# Approximate values from a learned model for possibly hypothetical materials (not first-principles results)

Nb3As2Te (space group P-6m2); ML-r2SCAN; interband ε2 (0.5 eV): 45
CsAg3Ni2 (space group P6/mmm); ML-r2SCAN; wavelength (dip in reflectance): 544 nm
Y2Mo2C3 (space group C2/m); ML-r2SCAN; elastic constant (C33): 308 GPa
Ba2Dy4TiGe2O14 (space group P-1); ML-r²SCAN shifted to the HSE06 gap; onset of direct absorption at 10 per μm: 5.7 eV
La6Bi4O12Se3 (space group Fd-3m), at 300 K; ML-r2SCAN; frequency below which heat is carried (50%): 33 cm-1
GaAl7 (space group P42/mnm); ML-r2SCAN; interband ε2 (5 eV): 1.2
BaSbIr (space group I4/mmm); ML-r2SCAN; reflectance (550 nm): 41 %
MgBiSe3 (space group P212121); ML-r²SCAN+rVV10; cohesive energy: 3.2 eV/atom